Surrogate-model predictions

[ML-predicted r2SCAN+rVV10] tetragonal MoSi2(101) deposited on cubic CoAl(110): work of separation = 3.7 J m⁻²
[ML-predicted r2SCAN+rVV10] cubic Nb3Ge(100) deposited on cubic ThN(100): work of separation = 2.99 J m⁻²
[ML-predicted r2SCAN+rVV10] tetragonal Nb4O5(100) deposited on cubic Rb2O(110) (remark: this method failed a lab check: work of separation): work of separation = 2.9 J m⁻²
[ML-predicted r2SCAN+rVV10] hexagonal TaB2(10-11) deposited on rhombohedral NaHF2(01-12) (remark: this method failed a lab check: work of separation): work of separation = 0.47 J m⁻²
[ML-predicted r2SCAN+rVV10] cubic ZrRu(111) deposited on rhombohedral Al2O3(0001) (remark: this method failed a lab check: work of separation): work of separation = 3.42 J m⁻²
[ML-predicted r2SCAN+rVV10] hexagonal Ti5Si3(10-10) deposited on cubic TiNiSn(110) (remark: this method failed a lab check: work of separation): work of separation = 3.77 J m⁻²
[ML-predicted r2SCAN+rVV10] hexagonal C(0001) deposited on perovskite Ti3AlC(100): work of separation = 0.86 J m⁻²
[ML-predicted r2SCAN+rVV10] TaN(11-20) (P-6m2) deposited on AuCu3-type TmIn3(111): work of separation = 2.77 J m⁻²
[ML-predicted r2SCAN+rVV10] tetragonal MoO2(100) deposited on orthorhombic ZnSiN2(010) (remark: this method failed a lab check: work of separation): work of separation = 1.85 J m⁻²
[ML-predicted r2SCAN+rVV10] B2 HoMg(110) deposited on perovskite CaSnO3(100) (remark: this method failed a lab check: work of separation): work of separation = 3.25 J m⁻²
[ML-predicted r2SCAN+rVV10] tetragonal Hf3Te2(001) deposited on tetragonal V3B2(100): work of separation = 1.47 J m⁻²
[ML-predicted r2SCAN+rVV10] tetragonal TiAl3(001) deposited on L12 CuAu3(110): work of separation = 3.42 J m⁻²
[ML-predicted r2SCAN+rVV10] cubic BaNbO3(110) deposited on cubic NiAl(110): work of separation = 1.47 J m⁻²
[ML-predicted r2SCAN+rVV10] CrB-type NiB(111) deposited on tetragonal LaOCl(001) (remark: this method failed a lab check: work of separation): work of separation = 0.36 J m⁻²
[ML-predicted r2SCAN+rVV10] cubic ScSb(100) deposited on cubic PtAl(110): work of separation = 1.9 J m⁻²
[ML-predicted r2SCAN+rVV10] cubic KMgF3(100) deposited on orthorhombic Sr2Nb2O7(010): work of separation = 1 J m⁻²